## CsC₆F₅ (#63), carbon vacancy, in the growth that favours it most
ML-r²SCAN+rVV10 with HSE06 band edges results
remark: further charges may be stable
formation energy with Fermi level in mid gap: 2.49 eV

## ZnHfO₃ (#167), oxygen self-interstitial, in the growth that favours it most
ML-r²SCAN with HSE06 band edges results
remark: further charges may be stable
formation energy with Fermi level in mid gap: 2.19 eV